Neural-network predictions (not calculations):

When Ca₂Bi₄IrRu (space group P2/m) is calculated with ML-r2SCAN+rVV10, the elastic stiffness constant C13 is 45 GPa.

When Ta₂Co₂Nb (space group P4̄3m) is calculated with ML-r2SCAN meta-GGA, the elastic stiffness constant C13 is 148 GPa.

We ran ML-r2SCAN meta-GGA on Nb₃TiC₈ (space group P6/mmm) and found that its elastic stiffness constant C13 is 133 GPa.

We ran ML-r2SCAN meta-GGA on ZrRu₄Pt₃ (space group R3̄m) and found that its elastic stiffness constant C13 is 166 GPa.

We ran ML-r2SCAN meta-GGA on MgScCrAu (space group P2/c) and found that its elastic stiffness constant C13 is 54 GPa.

We ran ML-r2SCAN meta-GGA on Ta₃Ni₇ (space group P1̄) and found that its elastic stiffness constant C13 is 156 GPa.

When CaTiO3 (space group R3m) is calculated with ML-r2SCAN meta-GGA, the elastic stiffness constant C13 is 91 GPa.

When SrCa₂Hf₉ (space group R3̄m) is calculated with ML-r2SCAN meta-GGA, the elastic stiffness constant C13 is 34 GPa.